These calculated values have been blurred a little, so none is exact.

The migration energy (E$_m$) parallel to [0 1 0] for migration of the S$_{\mathrm{O}}$–Vac$_{\mathrm{O}}$ pair in aluminum(III) oxide (C2/m, θ-phase, charge state 0) (remark: At the highest saddle the closed shell isn't the lowest electronic state), according to approximate hybrid DFT (HSE06), is about 4.75 eV.
Density functional theory with approximate HSE06+SOC puts the conduction band offset E$_c$(Hg$_{0.5}$Zn$_{0.5}$Se) − E$_c$(In$_{0.0625}$Ga$_{0.9375}$As$_{0.6875}$Sb$_{0.3125}$) for the In$_{0.0625}$Ga$_{0.9375}$As$_{0.6875}$Sb$_{0.3125}$/Hg$_x$Zn$_{1-x}$Se (x = 0.5) heterojunction on InP(110) (remark: this method failed a lab check: barrier for electrons) at about -0.42 eV.
For the PbZr$_x$Sn$_{1-x}$O$_3$ (x = 0.25)/LaScO$_3$ heterojunction on PbZr$_{0.25}$Sn$_{0.75}$O$_3$(001) (remark: this method failed a lab check: barrier for electrons), the conduction band offset E$_c$(LaScO$_3$) − E$_c$(PbZr$_{0.25}$Sn$_{0.75}$O$_3$) at the approximate dielectric-dependent hybrid+SOC level of theory is 1.5 eV.
For the mean segregation energy ΔE$_{seg}$ per point defect for a Σ11(113) grain boundary in Rh with N at interstitial site 1 (2-fold supercell), the approximate r2SCAN (Ansatz, on a learned potential's structure, mesh ang: 48) value is about -0.2 eV.
Within the approximate HSE06+SOC approximation, the valence band offset E$_v$(In$_{0.625}$Al$_{0.375}$P) − E$_v$(Al$_{0.1875}$Ga$_{0.8125}$As$_{0.75}$P$_{0.25}$) for the In$_x$Al$_{1-x}$P (x = 0.625)/Al$_{0.1875}$Ga$_{0.8125}$As$_{0.75}$P$_{0.25}$ heterojunction on GaAs(001) takes the value about -0.65 eV.
Checked the approximate r2SCAN with HSE06 band edges n-SBH for a film of TiSi on Si(111), with segregated Pt (remark: this method failed its lab check) and got 0.94 eV.
[approximate r2SCAN+rVV10 with HSE06 band edges] The conduction band offset E$_c$(GeS) − E$_c$(HgCdTe$_2$) for orthorhombic GeS(001) on tetragonal HgCdTe$_2$(112) [zincblende (110)] is 1.2 eV.
The approximate r2SCAN+rVV10 with HSE06 band edges prediction for the p-SBH of hexagonal SrAg$_5$(11$\bar{2}$1) on top of orthorhombic AlInN$_2$(010) [wurtzite (10-10)] (remark: this method failed a lab check: a barrier's change between two metals on one substrate) is 1.7 eV.
For a substitutional Sn impurity neighboring a substitutional Al impurity (Sn$_{\mathrm{Si}}$–Al$_{\mathrm{Si}}$) in diamond cubic elemental silicon, we find the approximate DFT (r2SCAN) minimum computed energy of the pair at 4.52 Å relative to the pair at its shortest separation (total charge -1) to be about 0.0 eV.
The approximate hybrid DFT (HSE06) data give the (+/0) charge transition level above the VBM for an oxygen divacancy (Vac$_{\mathrm{O}}$–Vac$_{\mathrm{O}}$) in wurtzite beryllium monoxide as 3.7 eV.
For a system consisting of an interstitial sodium impurity at the film-substrate interface of GaAs on Ge(001) (incorporated dose: 1.55x10^14 at/cm2), the approximate DFT (r2SCAN) ΔE$_{seg}$ (bulk Ge → interface) is -0.1 eV.
For P42/mmc PtS(110) on R-3 CaPdF6(11-20), approximate r2SCAN+rVV10 with HSE06 band edges gives the conduction band offset E$_c$(PtS) − E$_c$(CaPdF$_6$) as about 0.97 eV.
